These calculated values have been blurred a little, so none is exact

[approximate HSE] zinc-blende SiGe (space group F4̄3m), P_Si-P_Si pair, ordered mixed crystal (remark: P_Si–P_Si can rearrange into a lower defect; P_Si(+1) can rearrange into a lower defect): binding energy (positive if they attract) (Fermi level at the conduction band's bottom) = -0.2 eV
[approximate HSE] elemental silicon (Si), Sb_Si-Ge_Si pair: binding energy (positive if they attract) (between neutral defects) = -0.64 eV
[approximate HSE] alpha-aluminum(III) oxide (space group R3̄c), V_Al-Cl_O pair (remark: Cl_O–v_Al can rearrange into a lower defect; v_Al can rearrange into a lower defect): binding energy (positive if they attract) (Cl_O(+1) + v_Al(-3) → Cl_O–v_Al(-2)) = 2.67 eV
[approximate HSE] zinc monoxide (ZnO), S_O-Ag_Zn pair: binding energy (positive if they attract) (between neutral defects) = 0.64 eV
[approximate HSE] indium gallium zinc oxide (InGaZnO₄) (space group P2/m), W_In-Hf_In pair, ordered mixed crystal (remark: Hf_In–W_In(+4) may not be converged): transition level above valence band (+4/+3) = 2.07 eV
[approximate HSE] o-hafnium(IV) oxide (space group Pca2₁), Y_Hf-F_O pair: transition level below conduction band (0/-2) = 0.41 eV
[approximate HSE] α-quartz SiO2 (space group P3221), B on Si's site next to C on O's site: binding energy (positive if they attract) (B_Si(-1) + C_O(0) → B_Si–C_O(-1)) = 0.07 eV
[approximate HSE] β-gallium sesquioxide, C_O-C_O pair: transition level below conduction band (-1/-2) = 1.26 eV
[approximate HSE] aluminium nitride (AlN), Zr_Al-B_Al pair: binding energy (positive if they attract) (B_Al(0) + Zr_Al(+1) → B_Al–Zr_Al(+1)) = 0.13 eV
[approximate HSE] 4H-carborundum, Cᵢ-P_Si pair: transition level above valence band (+3/+2) = 0.18 eV
[approximate HSE] α-calcium difluoride, Y_Ca-La_Ca pair (remark: the host may rearrange around La_Ca–Y_Ca(0)): transition level below conduction band (+1/0) = 1.03 eV
[approximate r²SCAN] TiO2 (space group I41/amd), Sc migration by the vacancy mechanism, anatase, on Ti's site, paired with a vacancy of Ti, charge -5 (remark: The guest and the vacancy have formal charges of one sign, so they may repel, and be kept together only by the definition): migration barrier (within the (1 0 -1) plane) = 1.95 eV
[approximate HSE] gallium mononitride (GaN), Mn_Ga-Be_Ga pair: binding energy (positive if they attract) (Be_Ga(-1) + Mn_Ga(0) → Be_Ga–Mn_Ga(-1)) = 0.17 eV
[approximate HSE] hafnium zirconate (HfZrO₄) (space group Pc), N_O-La_Zr pair, ordered mixed crystal: binding energy (positive if they attract) (La_Zr(-1) + N_O(+2) → La_Zr–N_O(+1)) = 0.66 eV
[approximate HSE] monoclinic zirconium(IV) oxide, Y_Zr-Ca_Zr pair (remark: the host may rearrange around Ca_Zr–Y_Zr(0); the host may rearrange around Ca_Zr(0)): binding energy (positive if they attract) (between neutral defects) = 0.59 eV
[approximate HSE] bixbyite In2O3 (space group Ia-3), Ga on In's site next to N on O's site (remark: the host may rearrange around Ga_In–N_O(+4)): transition level above valence band (+4/+3) = 0.92 eV